A machine-learned model estimated all of the following values to approximate the stated functional; they are not calculations or measurements. Some random noise has been added.

If ML-estimated r²SCAN+rVV10 is used for Pb(111) in contact with NaCl(001) (rock salt structure) across an interface containing 6.5e14 atoms/cm² of magnesium (remark: this method failed a lab check: a work of adhesion's change between two substrates), the resulting relaxed interfacial work of separation is 0.2 J m-2.
ML-estimated r2SCAN puts the relaxed separation work (lower of the values for leaving the impurity on the film or on the substrate) for the W(110)/LaAlO₃(112̄0) (rhombohedral perovskite structure) boundary decorated with sulfur impurities at 6.2e14 cm⁻² (remark: not checked against measurements) at 0.01 J m-2.
ML-estimated r2SCAN | Al(111) bonded to TiSi₂(010) (C49 structure) with chlorine impurities at 4.8e14 cm⁻² in between (remark: not checked against measurements) | relaxed separation work | about 0.41 J m-2
The ML-estimated r²SCAN+rVV10 number for the separation energy per unit area (after relaxation, impurity kept on the side that minimizes the energy) of an interface holding phosphorus at a dose of 9.0e14 cm^-2 between Pt(111) and B-terminated TiB₂(0001) (aluminium diboride structure) (remark: this method has passed no lab check, and failed one on pairs that react) is 2.3 J m-2.
Modelling a film of Ir(001) on Na₂O(111) (antifluorite structure) with 6.7e14 atoms/cm² of fluorine at the interface (remark: not checked against measurements) with ML-estimated r2SCAN, one finds that the film-substrate work of separation (including relaxation, with the impurity remaining on the surface where it is more stable) is 0.9 J m-2.
Modelling Bi(0001) deposited over 3.3 aluminum atoms per square nanometre on Ta₂Si(101) (CuAl2 structure) (remark: not checked against measurements) with ML-estimated r2SCAN, one finds that the work of separation (relaxed, with the impurity staying on whichever surface gives the lower energy) is about 0.9 J m-2.
Here the work of separation after relaxation for the Rh(111)/LiTaO₃(101̄0) (lithium niobate structure) interface after the addition of 1/2 ML of hydrogen (remark: not checked against measurements) is given by ML-estimated r2SCAN as 0.3 J m-2.
